Values estimated by a neural network.

- La2Y3In intermetallic (#65): ML-r²SCAN plasma energy ħω_p 2.5 eV
- molybdenum niobium oxide Mo2NbO6 (#41): ML-r²SCAN plasma energy ħω_p 1.3 eV
- Sc3Zn7Ga2 (R-3m): ML-r²SCAN plasma energy ħω_p 4.1 eV
- Ru2Rh intermetallic (#12): ML-r²SCAN plasma energy ħω_p 7.2 eV
- Ni2RhGa3 intermetallic (#123): ML-r²SCAN plasma energy ħω_p 5.7 eV
- Sr3Zn4 intermetallic (#148): ML-r²SCAN plasma energy ħω_p 2.8 eV
- Ag2Zn3Ga2 intermetallic (#12): ML-r²SCAN plasma energy ħω_p 7.3 eV
- MgTa4Nb intermetallic (#139): ML-r²SCAN plasma energy ħω_p 4.6 eV
- PdMg4Mn5 (P4/mmm): ML-r²SCAN plasma energy ħω_p 3.9 eV
- hafnium vanadium carbide HfV4C5 (#71): ML-r²SCAN plasma energy ħω_p 4.2 eV
- LaS4Y2 (#140): ML-r²SCAN plasma energy ħω_p 2.2 eV
- LaCuGaGe2 (I-4m2): ML-r²SCAN plasma energy ħω_p 4.7 eV
- La3Mg2In9 intermetallic (#71): ML-r²SCAN plasma energy ħω_p 3.3 eV
- FeTe4Rh4 (#12): ML-r²SCAN plasma energy ħω_p 2.3 eV
- Y6SbTe2MoAs3S3 (#12): ML-r2SCAN+rVV10 plasma energy ħω_p 1.4 eV
- SrTaRuMn2 intermetallic (#119): ML-r²SCAN plasma energy ħω_p 2.4 eV